Estimates, from a fitted model

Each compound, then its ML-estimated bulk modulus [GPa]
aluminum ruthenium lead oxide Al2Ru2PbO8: 96
Na9HoH24Ru3: 26.5
potassium zinc fluoride K3ZnF5: 36.5
Sc3Tl3Sb2O9: 56
Bi0.28Sb1.72Te3: 38.3
Zn2Sn intermetallic: 57
YbSi2: 84
gold palladium telluride Au0.1Pd0.9Te2: 63
MnCuP2O7: 78
Nb0.14Mo0.86 intermetallic: 249
neodymium iron boride Nd3Fe11B4: 138
gallium fluoride Ga7F5: 47.1
PrBiI2O8: 65
praseodymium gadolinium oxide Pr13Gd3O24: 135
Rb3V5Te4H8O24: 34.4
AsGa6: 55
Cs2FeC2O6: 36.9
GeAsS: 24.1
cadmium iridium oxide Cd2Ir2O7: 200
Ca2MnO2Cu2Se2: 72
CaRbZn2F7: 60
Ge3Au: 88
aluminum chromium cobalt silicide AlCrCoSi: 179
niobium hydride NbH5: 41.7